Compound & Space group & Method & Remark & Predicted Eg [eV] \\
\hline
KCu4Te2S & C2/m & ML-r2SCAN & - & 0.0 \\
Ba10Tl15Co2Tc3Ag10 & Cm & ML-r2SCAN & - & 0.0 \\
scandium beryllium zinc antimonide (Sc25Be4Zn6Sb5) & Cmcm & ML-r2SCAN & - & 0.0 \\
TbPtGeBr7 & P-4 & ML-r2SCAN+rVV10 & 4f levels left out & 1.5 \\